Machine-learning estimates, not calculations

| crystal | method | remark | interface separation energy [J m-2] |
|---|---|---|---|
| film of orthorhombic V6Si5(011) on cubic RuAl(111) | estimated r2SCAN+rVV10 | - | 5.15 |
| R-3 Mo3Te4(10-11) on Pmmn Cu3Ge(001) | estimated r2SCAN+rVV10 | - | 1.07 |
| film of rock-salt NiO(100) on chalcopyrite AgGaTe2(110) | estimated r2SCAN+rVV10 | - | 0.51 |
| film of hexagonal BN(0001) on hexagonal Li3P(10-10) | estimated r2SCAN+rVV10 | - | 0.22 |
| Pm-3m SrMg(110) on Fddd TiGe2(111) | estimated r2SCAN+rVV10 | - | 1.9 |
| film of tetragonal Hf3Si2(111) on orthorhombic SrSn(001) | estimated r2SCAN+rVV10 | - | 1.73 |
| Pnma Ir3Si4(100) on P4/mmm PdHg(110) | estimated r2SCAN+rVV10 | - | 2.28 |
| film of 3C-Ag(100) on cubic RbH(110) | estimated r2SCAN+rVV10 | this method failed a lab check: work of separation | 0.78 |
| film of monoclinic Cu6Sn5(100) on tetragonal Sr4As2O(001) | estimated r2SCAN+rVV10 | this method failed a lab check: work of separation | 1.1 |
| P4/nmm LaOF(001) on P63/mmc SrAgP(10-14) | estimated r2SCAN+rVV10 | - | 1.25 |
| film of hexagonal NbN(10-10) on cubic GaSb(100) | estimated r2SCAN+rVV10 | this method failed a lab check: work of separation | 0.71 |
| Fd-3m Bi2Ru2O7(100) on Fm-3m KI(100) | estimated r2SCAN+rVV10 | this method failed a lab check: work of separation | 0.59 |